Machine-learning estimates, not calculations

compound  theory  remark  result
Be(0001) on top of NbN(001)  ML-predicted r2SCAN+rVV10  this method has passed no lab check, and failed one on pairs that react  reversible work per unit area to separate the interface into two free surfaces 2.09 J m⁻²
R-3m Sb(0001) on P42/nmc HfO2(100)  ML-predicted r2SCAN+rVV10  this method failed a lab check: work of separation  work per unit area to separate the interface into two free surfaces 0.51 J m⁻²